Predictions of a model fitted to DFT (not first-principles results).

According to ML-r2SCAN+SOC, Ca2InGaF8 (P2/m) has a valence-band linear Rashba/Dresselhaus spin-splitting coefficient of 0.000 eV Å.
At the ML-r2SCAN+SOC level, K3Na9BiNb3O16 (R3m) shows a valence-band linear Rashba/Dresselhaus spin-splitting coefficient of 0.059 eV Å.
According to ML-r2SCAN+SOC, monoclinic BaAg2GeF8 (Cc) has a valence-band linear Rashba/Dresselhaus spin-splitting coefficient of 0.089 eV Å.
According to ML-r2SCAN+SOC, Sr5Si3Ti2O15 (R3m) has a valence-band linear Rashba/Dresselhaus spin-splitting coefficient of 0.058 eV Å.
At the ML-r2SCAN+SOC level, monoclinic CsRbLi2Bi4O8 (P2_1/m) shows a valence-band linear Rashba/Dresselhaus spin-splitting coefficient of 0.000 eV Å.
At the ML-r2SCAN+SOC level, triclinic TlAgSn2Br6 (P1) shows a valence-band linear Rashba/Dresselhaus spin-splitting coefficient of 0.258 eV Å.
At the ML-r2SCAN+SOC level, orthorhombic CsTaTeO6 (Imma) shows a valence-band linear Rashba/Dresselhaus spin-splitting coefficient of 0.000 eV Å.
At the ML-r2SCAN+SOC level, monoclinic Rb2GeSe4 (C2/m) shows a valence-band linear Rashba/Dresselhaus spin-splitting coefficient of 0.000 eV Å.